According to ML-r2SCAN with HSE06 band edges, ScCu2Ga on β-Ga2O3(010) (remark: this method failed a lab check) has an electron barrier of 0.08 eV.
At the ML-r2SCAN with HSE06 band edges level, Lu in contact with AlN(000-1) (remark: this method failed a lab check) shows an electron barrier of 1.58 eV.
According to ML-r2SCAN with HSE06 band edges, HfNi2Si2 in contact with GaN(0001) (remark: this method failed a lab check) has an electron barrier of 0.26 eV.
At the ML-r2SCAN with HSE06 band edges level, Nb3Os on Si(001) (remark: this method failed a lab check) shows an electron barrier of 0.36 eV.
According to ML-r2SCAN with HSE06 band edges, PdZn in contact with AlGaAs2(110) (remark: this method failed a lab check) has an electron barrier of 0.94 eV.
At the ML-r2SCAN with HSE06 band edges level, NbC in contact with ZnO(0001) (remark: this method failed a lab check) shows an electron barrier of -0.29 eV.
At the ML-r2SCAN with HSE06 band edges level, Y5Sn3 in contact with CdSe(0001) (remark: this method failed a lab check) shows an electron barrier of -0.56 eV.
At the ML-r2SCAN with HSE06 band edges level, CaSi in contact with c-BN(001) (remark: this method failed a lab check) shows an electron barrier of 2.84 eV.
According to ML-r2SCAN with HSE06 band edges, Ti2N in contact with GaN(0001) (remark: this method failed a lab check) has an electron barrier of 0.71 eV.
At the ML-r2SCAN with HSE06 band edges level, RhO2 on F-terminated diamond(001) (remark: this method failed a lab check) shows an electron barrier of 2.49 eV.
At the ML-r2SCAN with HSE06 band edges level, Fe3Si in contact with Ge(111) (remark: this method failed a lab check) shows an electron barrier of 0.55 eV.
At the ML-r2SCAN with HSE06 band edges level, NbO in contact with AlP(110) (remark: this method failed a lab check) shows an electron barrier of 0.82 eV.
At the ML-r2SCAN with HSE06 band edges level, LaRu2 in contact with AlP(001) (remark: this method failed a lab check) shows an electron barrier of 0.41 eV.
According to ML-r2SCAN with HSE06 band edges, NiAs in contact with Cd2SeTe(001) (remark: this method failed a lab check) has an electron barrier of 0.18 eV.
According to ML-r2SCAN with HSE06 band edges, ZrB2 in contact with β-Ga2O3(-201) (remark: this method failed a lab check) has an electron barrier of -0.11 eV.
According to ML-r2SCAN with HSE06 band edges, Lu5Si3 in contact with Si(100), with segregated W (remark: this method failed a lab check) has an electron barrier of 0.20 eV.
At the ML-r2SCAN with HSE06 band edges level, Hf5Si3 in contact with ZnTe(001) (remark: this method failed a lab check) shows an electron barrier of 1.24 eV.
At the ML-r2SCAN with HSE06 band edges level, Al on N-terminated diamond(001) (remark: this method failed a lab check) shows an electron barrier of 3.25 eV.
At the ML-r2SCAN with HSE06 band edges level, LaRu2 on Cd2SeTe(001) (remark: this method failed a lab check) shows an electron barrier of -0.40 eV.
At the ML-r2SCAN with HSE06 band edges level, Nb3Rh in contact with BAs(001) (remark: this method failed a lab check) shows an electron barrier of 1.18 eV.
According to ML-r2SCAN with HSE06 band edges, Ti2AlC in contact with SiGe(110) (remark: this method failed a lab check) has an electron barrier of 0.52 eV.
At the ML-r2SCAN with HSE06 band edges level, Ir2Si in contact with GaSb(110) (remark: this method failed a lab check) shows an electron barrier of 0.31 eV.
According to ML-r2SCAN with HSE06 band edges, TaS2 in contact with Si(100), with segregated Mg (remark: this method failed a lab check) has an electron barrier of 0.27 eV.
According to ML-r2SCAN with HSE06 band edges, CaSi2 in contact with AlP(001) (remark: this method failed a lab check) has an electron barrier of 0.46 eV.
At the ML-r2SCAN with HSE06 band edges level, CoSn2 in contact with Si(110) (remark: this method failed a lab check) shows an electron barrier of 0.59 eV.
According to ML-r2SCAN with HSE06 band edges, ErS in contact with Si(110) (remark: this method failed a lab check; 4f levels left out) has an electron barrier of 0.74 eV.
According to ML-r2SCAN with HSE06 band edges, Pd3P on 3C-SiC(110) (remark: this method failed a lab check) has an electron barrier of 0.57 eV.
According to ML-r2SCAN with HSE06 band edges, ZrZn2 in contact with GaN(10-10) (remark: this method failed a lab check) has an electron barrier of 0.68 eV.
At the ML-r2SCAN with HSE06 band edges level, Rh2Si in contact with AlGaN2(000-1) (remark: this method failed a lab check) shows an electron barrier of 2.04 eV.
At the ML-r2SCAN with HSE06 band edges level, PdCoO2 in contact with 4H-SiC(000-1) (remark: this method failed a lab check) shows an electron barrier of 1.76 eV.
At the ML-r2SCAN with HSE06 band edges level, VPd3 on SiGe(001) (remark: this method failed a lab check) shows an electron barrier of 0.76 eV.
According to ML-r2SCAN with HSE06 band edges, TaV2 in contact with 3C-SiC(110) (remark: this method failed a lab check) has an electron barrier of 0.36 eV.